# Values estimated by a neural network (not first-principles results)

[ML-r2SCAN+rVV10] Ba3TeSe2 (Fdd2): bulk elastic modulus = 35 GPa